Estimates, from a fitted model

compound | ML-estimated volume per atom [Å³/atom]
YCo2Ag, 16.80
Tl4Pd2WSe8, 26.4
TbGe2HN2O2, 12.76
Na4P2S4O3, 19.09
AgAsS, 22.4
K2Al3Sb10AsS19, 25.7
Cs4B10K4O19, 15.56
KC3, 18.74
RuNF, 10.69
Cu2Co3H29N7Cl7O7, 9.99
KNiAlH2OF6, 11.28
Sr2In2Se5, 28.8
Na2Sn5, 28.7
TeH5C9S2ClO, 14.33
NaSm2OsO6, 12.77
Ho4IrSe10S22, 25.0
Na5Fe2S5, 21.5
RbIn2CuS4, 25.2
Li0.85Y0.15Ca2HC3, 12.93
CsLiO, 20.0
Zn0.5Hg0.5Te, 30.6
SnAs2H16C6Cl2, 12.06
CsMgP, 29.2
Rb3Er3Sb4S16, 26.6
AsFeNaO4, 12.59
P2H10Se4N2O, 14.18
RbMg2V3Cu2O12, 12.73
monoclinic RbBrCl2 (P2_1/c), 32.2
Sm2Mn3CoRhO9, 11.82
Pd2Pt, 14.80
YGaP14, 20.3
tetragonal LaNdZn2O8 (I-4m2), 13.11